Surrogate-model predictions

{"compound": "hexagonal TaS2(0001) covered by hexagonal PtSn(10-11)", "method": "estimated r²SCAN+rVV10", "work of separation [J/m^2]": 1.32}
{"compound": "I4/mcm Hf2Ge(112) on P63/mmc MoS2(0001)", "method": "estimated r²SCAN+rVV10", "remark": "this method failed a lab check: work of separation", "work of separation [J/m^2]": 1.29}
{"compound": "I-42m V3S(110) on Pbcn Mo2C(010)", "method": "estimated r²SCAN+rVV10", "work of separation [J/m^2]": 4.06}
{"compound": "P4/nmm HfSiS(001) on Pm-3m LuPd(100)", "method": "estimated r²SCAN+rVV10", "work of separation [J/m^2]": 2.35}
{"compound": "CsCl-type ErMg(100) covered by hexagonal MoC(11-20)", "method": "estimated r²SCAN+rVV10", "work of separation [J/m^2]": 3.5}
{"compound": "tetragonal Sr3Ti2O7(001) covered by cubic LaMg(110)", "method": "estimated r²SCAN+rVV10", "remark": "this method failed a lab check: work of separation", "work of separation [J/m^2]": 1.08}
{"compound": "rhombohedral AgInO2(01-12) covered by cubic Fe(100)", "method": "estimated r²SCAN+rVV10", "remark": "this method failed a lab check: work of separation", "work of separation [J/m^2]": 1.9}
{"compound": "cubic YN(100) covered by tetragonal SrMoO4(001)", "method": "estimated r²SCAN+rVV10", "work of separation [J/m^2]": 0.72}
{"compound": "Ru(0001)/LaInO3(010) interface", "method": "estimated r²SCAN+rVV10", "remark": "this method failed a lab check: a work of adhesion's change between two substrates", "work of separation [J/m^2]": 2.35}
{"compound": "tetragonal Zr3Si(110) covered by full-Heusler Co2FeAl(110)", "method": "estimated r²SCAN+rVV10", "work of separation [J/m^2]": 3.74}
{"compound": "Fm-3m Al(110) on Fm-3m TiC(100)", "method": "estimated r²SCAN+rVV10", "work of separation [J/m^2]": 2.19}
{"compound": "tetragonal Pr2O2Te(101) covered by cubic Na2Se(111)", "method": "estimated r²SCAN+rVV10", "work of separation [J/m^2]": 0.68}